# A fitted model's guesses for materials that may not exist

formula, space group, method, vibrational free energy at 100 K [meV atom⁻¹]
Er₂Ni₂GeAu₃, No. 164, ML-r2SCAN, 14